# Approximate values from a learned model for real and hypothetical materials (not simulated directly)

With ML-r2SCAN, we obtain for amorphous La59Hf31K10 oxide (remark: a learned potential made the glass) a low-frequency dielectric constant of 22.0.

With ML-r2SCAN, we obtain for amorphous Hf69Bi16Si15 oxide (remark: a learned potential made the glass) a low-frequency dielectric constant of 17.5.

With ML-r2SCAN, we obtain for Zn0.54Al0.38Sn0.08Ox glass (remark: a learned potential made the glass) a low-frequency dielectric constant of 11.1.

Calculations on amorphous Te8Sn22Se70 with ML-r2SCAN (remark: a learned potential made the glass) yield a low-frequency dielectric constant of 14.5.

With ML-r2SCAN, we obtain for Te0.75Nb0.25Ox glass (remark: a learned potential made the glass) a low-frequency dielectric constant of 26.2.

With ML-r2SCAN, we obtain for amorphous Te58Hf42 oxide (remark: a learned potential made the glass) a low-frequency dielectric constant of 16.9.

With ML-r2SCAN, we obtain for hafnium aluminum zirconium oxynitride glass (Hf0.68Al0.26Zr0.06O0.748N0.748) (remark: a learned potential made the glass) a low-frequency dielectric constant of 21.5.

Calculations on lithium-sulfur glass (25 at.% Li and 75 at.% S) with ML-r2SCAN (remark: a learned potential made the glass) yield a low-frequency dielectric constant of 7.9.